Learned estimates of DFT results for real and hypothetical materials

At the ML-r²SCAN shifted to the HSE06 gap with spin–orbit coupling level, NaSr$_2$NpO$_6$ in #146 shows a n$_o$(589 nm) of 2.00.
According to ML-r²SCAN, Ag$_4$InAs$_{12}$ in #204 has an absorptance averaged over the solar spectrum in the opaque limit of 46.3 %.
According to ML-r²SCAN+rVV10, MgBi2 in I4122 has a real part ε$_1$ of the complex permittivity for 633 nm light of 4.1.
According to ML-r²SCAN, NaC$_5$AsO in #160 has a m$_h$ (∥ ab) of 0.97 mₑ.
At the ML-r²SCAN level, La$_4$PtGa$_{12}$ in #229 shows a dip reflectance of 63.2 %.
At the ML-r²SCAN+rVV10 level, Co(0001) on TiO2(001) (anatase structure) (remark: this method failed a lab check) shows a work of adhesion (lesser of the work of separation and twice the metal surface energy) of 1.47 J/m2.
At the ML-r²SCAN level, U$_6$Ge in #129 shows a cohesive energy E$_c$ of 5.37 eV atom⁻¹.
According to ML-r²SCAN, La2Ir3In in Fmmm has an interband ε$_2$ at 1.5 eV of 28.4.
At the ML-r²SCAN+rVV10 level, a CuAu(101)/NiGe(111) (MnP structure) stack (remark: this method failed a lab check) shows a wetting angle of 49 degrees.
At the ML-r²SCAN level, Ta3V2W3C8 in F222 shows a single-crystal elastic constant C66 of 222.4 GPa.
According to ML-r²SCAN with HSE06's shift, hafnium aluminum zirconium oxide glass (Hf$_{0.52}$Al$_{0.31}$Zr$_{0.17}$O$_{1.845}$) (remark: a learned potential made the glass; this method failed a lab check) has a RI at 633 nm of 2.013.
According to ML-r²SCAN, PtSi3As2 in P1 has a maximum d$_{33}$ over all directions of 2.2 pC/N.
At the ML-r²SCAN level, YScO$_2$Te in #36 shows a spacing of the two lowest CBs of 0.13 eV.
According to ML-r²SCAN+rVV10, Tl3Cu2Ru3Se3Br10 in P3m1 has a magnetisation μ$_{0M}$ of 0.017 T.
At the ML-r²SCAN shifted to the HSE06 gap level, Ba$_2$BiNbO$_6$ in #201 shows an estimated absorption onset energy minus bandgap of 0.093 eV.
At the ML-r²SCAN level, NaScF$_4$ in #63 shows a transverse elastic wave velocity v$_t$ of 3.00 km/s.
At the ML-r²SCAN level, Ba4Ga3NiAg4Au8 in R3m shows a minimum unscreened ħω_p over polarizations of 2.77 eV.
According to ML-r²SCAN, TiCuAg in #129 has an energy of the lowest plasmon mode of 10.9 eV.
At the ML-r²SCAN level, TaIrSn in #44 shows a K/G of 2.37.
At the ML-r²SCAN+U shifted to the HSE06 gap level, Sr$_3$CrSn$_2$O$_9$ in #12 shows a birefringence Δn at 589 nm of 0.146.
At the ML-r²SCAN level, K6Dy3Nb3Te14Au2 in P-3m1 shows a refractive index anisotropy (Δn) of 0.709.
At the ML-r²SCAN+U shifted to the HSE06 gap level, PtSeO$_4$ in #46 shows an energy at which direct absorption first reaches 1 per micrometre of 3.56 eV.
According to ML-r²SCAN, PtZnGa$_5$ in #71 has a ratio of absorption cross-section to particle volume for a small sphere suspended in water at wavelengths of 400 to 700 nm of 9.1 μm²/μm³.
At the ML-r²SCAN+rVV10 level, Ta$_{12}$CuBiAs$_9$ in #123 shows an ε$_2$ at 633 nm of 20.4.